Crystal, Space group, Case, Method, Unrelaxed formation energy [eV]
Sr₃Rh₄Sn₁₃, #223, "neutral Rh monovacancy, Rh-rich", ML-DFT (r2SCAN), 2.54
Ru₂₃B₆, #225, "neutral Ru monovacancy, Ru-rich", ML-DFT (r2SCAN), 1.45
Zr₄CrBi₂, #140, "neutral Cr monovacancy, Cr-rich", ML-DFT (r2SCAN), 2.04
Au2Co, Pnma, "neutral Au vacancy, Au-rich", ML-DFT (r2SCAN), 0.82
Ba₈SnGeP₈, #71, "neutral P monovacancy, P-rich", ML-DFT (r2SCAN), 1.88
Ti₄Zn₂C, #227, "neutral Zn monovacancy, Zn-rich", ML-DFT (r2SCAN), 2.32
Y4PtAsS2, P2/m, "neutral Pt vacancy, Pt-rich", ML-DFT (r2SCAN), 2.72
Y₅LuN₆, #12, "neutral N monovacancy, N-rich", ML-DFT (r2SCAN), 3.90
CsFe₂Br₃, #63, "neutral Cs monovacancy, Cs-rich", ML-r2SCAN+rVV10, 3.42
RbZn(CO₃)(OH), #31, "neutral Zn monovacancy, Zn-rich", ML-DFT (r2SCAN), 7.0
IrSi, #62, "neutral Si monovacancy, Si-rich", ML-DFT (r2SCAN), 3.79
LaYMo₂N₆, #136, "neutral Mo monovacancy, Mo-rich", ML-DFT (r2SCAN), 12.3
ZrV2H4, I41/a, "neutral V vacancy, V-rich", ML-DFT (r2SCAN), 2.70
Ca₄SeP₆, #167, "neutral Ca monovacancy, Ca-rich", ML-DFT (r2SCAN), 5.07
Ba4GeTi3O12, P-3m1, "neutral Ba vacancy, Ba-rich", ML-DFT (r2SCAN), 10.5
CrIr₃, #221, "neutral Cr monovacancy, Cr-rich", ML-DFT (r2SCAN), 3.44